Surrogate-model predictions

Task: estimate the surrogate HSE06 result for the As–Ba complex (AsO–BaZr) in monoclinic ZrO2 (remark: shallow levels aren't counted).
Answer: charge-state transition level (-3/-1) referenced to the VBM 3.19 eV

Task: estimate the estimated HSE06 result for the Fe–Mo complex (FeGa–MoGa) in wurtzite GaN (remark: shallow levels aren't counted).
Answer: charge-state transition level (0/+1) referenced to the VBM 2.21 eV

Q: What does estimated HSE06 give for the Cl–N complex (Cl(N)–N(i)) in 2H-AlN (remark: shallow levels aren't counted)?
A: The charge-state transition level (+2/+3) referenced to the VBM is 0.51 eV.

Task: estimate the surrogate HSE06 result for N on Si's site next to Pd on Si's site in diamond cubic Si (Fd-3m) (remark: shallow levels aren't counted).
Answer: charge-state transition level (0/+1) referenced to the VBM 0.42 eV

Q: What does surrogate HSE06 give for the H–W complex (H(i)–W(i)) in 2H-WSe2 (remark: shallow levels aren't counted)?
A: The charge-state transition level (-1/0) referenced to the VBM is 1.34 eV.

Task: estimate the surrogate HSE06 result for the P–C complex (P(O)–C(i)) in theta-Al2O3 (#12) (remark: shallow levels aren't counted).
Answer: charge-state transition level (0/+1) referenced to the VBM 3.55 eV

Task: estimate the ML-predicted HSE06 result for the Ba–Cl complex (Ba(Y)–Cl(i)) in bixbyite Y2O3 (remark: shallow levels aren't counted).
Answer: charge-state transition level (-2/-1) referenced to the VBM 2.93 eV

Q: What does ML-HSE06 give for the C–Sc complex (CTi–ScTi) in antiferrodistortive SrTiO3 (remark: shallow levels aren't counted)?
A: The charge-state transition level (-1/0) referenced to the VBM is 0.59 eV.

Q: What does ML-predicted HSE06 give for the Br–Fe complex (Br(Te)–Fe(i)) in cubic CdTe (remark: shallow levels aren't counted)?
A: The charge-state transition level (+1/+2) referenced to the VBM is 0.59 eV.

Task: estimate the ML-HSE06 result for Ga on O's site next to a vacancy of O in hexagonal La2O3 (P-3m1) (remark: shallow levels aren't counted).
Answer: charge-state transition level (-4/-3) referenced to the VBM 5.22 eV

Task: estimate the surrogate HSE06 result for the Be–Sn complex (BeHf–SnHf) in baddeleyite-type HfO2 (remark: shallow levels aren't counted).
Answer: charge-state transition level (0/+1) referenced to the VBM 0.73 eV

Task: estimate the estimated HSE06 result for the Sn–Sn complex (SnSi–SnSi) in beta-Si3N4 (remark: shallow levels aren't counted).
Answer: charge-state transition level (-2/0) referenced to the VBM 4.11 eV

Q: What does ML-estimated HSE06 give for the Zn–Cr complex (Zn(Ga)–Cr(i)) in cubic GaP (remark: shallow levels aren't counted)?
A: The charge-state transition level (0/+1) referenced to the VBM is 0.61 eV.

Q: What does surrogate HSE06 give for Be on Si's site next to Sb on Si's site in 4H-SiC (P63mc) (remark: shallow levels aren't counted)?
A: The charge-state transition level (-1/0) referenced to the VBM is 0.71 eV.

Task: estimate the estimated HSE06 result for Ge on Ga's site next to I on Sb's site in zinc-blende GaSb (F-43m) (remark: shallow levels aren't counted).
Answer: charge-state transition level (-1/+1) referenced to the VBM 0.69 eV

Task: estimate the ML-estimated HSE06 result for As on S's site next to Br on S's site in 2H-MoS2 (P63/mmc) (remark: shallow levels aren't counted).
Answer: charge-state transition level (0/+1) referenced to the VBM 0 eV